Predictions of a model fitted to DFT for known or invented materials (not calculations):

Q: What does ML-r²SCAN, quasi-harmonic to first order give for VIr8 (space group No. 139)?
A: The average linear CTE at room temperature (r2SCAN) is 6.5 10⁻⁶/K.

Q: What does ML-r²SCAN+rVV10, quasi-harmonic to first order give for Na12FeGe3Te12 (space group P-4)?
A: The average linear CTE at room temperature (r2SCAN) is 25.8 10⁻⁶/K.

Task: estimate the ML-r2SCAN result for MnAl2TiO6 (space group R3).
Answer: mean linear CTE at room temperature 7.2 10⁻⁶/K

Task: estimate the ML-r²SCAN, quasi-harmonic to first order result for ScNbO4 (space group Pbcn).
Answer: average linear CTE at room temperature (r2SCAN) 5.4 10⁻⁶/K

Q: What does ML-r2SCAN give for GdYNb2O8 (space group No. 15)?
A: The mean linear CTE at room temperature is 8.7 10⁻⁶/K.

Task: estimate the ML-r²SCAN, quasi-harmonic to first order result for Ca2PdCu3P4 (space group No. 115).
Answer: average linear CTE at room temperature (r2SCAN) 16.5 10⁻⁶/K

Task: estimate the ML-r²SCAN, quasi-harmonic to first order result for YB4 (space group No. 127).
Answer: average linear CTE at room temperature (r2SCAN) 5.4 10⁻⁶/K

Task: estimate the ML-r²SCAN, quasi-harmonic to first order result for FeWCo6 (space group No. 189).
Answer: average linear CTE at room temperature (r2SCAN) 11.3 10⁻⁶/K

Task: estimate the ML-r2SCAN result for Be3Si2SnN6 (space group No. 1).
Answer: mean linear CTE at room temperature 4.1 10⁻⁶/K

Task: estimate the ML-r2SCAN result for ZrO(CO3) (space group No. 11).
Answer: mean linear CTE at room temperature 6.5 10⁻⁶/K

Task: estimate the ML-r²SCAN, quasi-harmonic to first order result for YTi2Si4 (space group Immm).
Answer: average linear CTE at room temperature (r2SCAN) 9.2 10⁻⁶/K

Q: What does ML-r²SCAN, quasi-harmonic to first order give for Ag3PoF7 (space group Cm)?
A: The average linear CTE at room temperature (r2SCAN) is 19.1 10⁻⁶/K.